Calculated results with some random noise added

Formula & Space group & Case & Method & Remark & Result \\
\hline
HfZrO4 & Pc & Ga on the Hf site paired with N on the O site, an ordered alloy & approximate HSE06 & Ga_Hf–N_O(+6) may not be converged; the host may rearrange around Ga_Hf(+1); the host may rearrange around N_O(+5); N_O(+5) may not be converged & stabilization energy of the pair in Ga_Hf(+1) + N_O(+5) → Ga_Hf–N_O(+6) 1.97 eV \\
hcp Co & - & N_int & approximate r2SCAN & - & migration barrier (within the (0 0 1) plane) 0.91 eV \\
monoclinic ZrO2 & - & nearest-neighbour pair of substitutional N on the O site and a single Sc atom replacing Zr & approximate HSE06 & the host may rearrange around N_O(+3) & binding energy (positive if they attract) (N_O(+3) + Sc_Zr(-1) → N_O–Sc_Zr(+2)) 1.13 eV \\
quartz-type GeO2 & - & In interstitial, q = +3 & approximate r2SCAN & - & hopping barrier for long-range diffusion (along [0 0 1]) 0.42 eV \\
cubic BAs & F-43m & first-neighbour pair formed by a single As vacancy and the B monovacancy & approximate HSE06 & v_As–v_B(-2) can rearrange into a lower defect; v_As–v_B can rearrange into a lower defect; v_As(-1) can rearrange into a lower defect & binding energy (positive if they attract) (v_As(-1) + v_B(-1) → v_As–v_B(-2)) 2.84 eV \\
wurtzite AlN & P63mc & Li_Al-O_N complex & approximate HSE06 & - & transition level above valence band (+1/0) 0.52 eV \\
InGaZnO4 & P2/m & N at an O site paired with a missing O atom, an ordered alloy & approximate HSE06 & - & binding energy with the Fermi level at mid-gap 0.61 eV \\
cubic GaAs & - & O_As-Te_As complex & approximate HSE06 & the host may rearrange around O_As–Te_As(0) & neutral binding energy 1.08 eV \\
hexagonal La2O3 & - & Hf occupying one La site and a single Si atom replacing La side by side & approximate HSE06 & the host may rearrange around Hf_La–Si_La(0); a level of Hf_La(0) may be missing & binding energy (positive if they attract) (between neutral defects) 0.98 eV \\
wurtzite ZnO & - & substitutional F on the O site in the first coordination shell of the Cu-on-Zn substitution & approximate HSE06 & - & binding energy evaluated at the valence band's top 0.41 eV \\
bixbyite In2O3 & Ia-3 & nearest-neighbour configuration of substitutional Zn on the In site and Ti substituting for In & approximate HSE06 & - & binding energy (positive if they attract) (Ti_In(+1) + Zn_In(-1) → Ti_In–Zn_In(0)) 0.68 eV \\
HfO2 & Pca21 & 1NN complex of one Si atom in place of a host Hf atom with substitutional N on the O site & approximate HSE06 & N_O–Si_Hf(+5) has rearranged away from the named sites; N_O–Si_Hf(+5) may not be converged; N_O–Si_Hf(+4) has rearranged away from the named sites & +5/+4 level, VBM-referenced 1.15 eV \\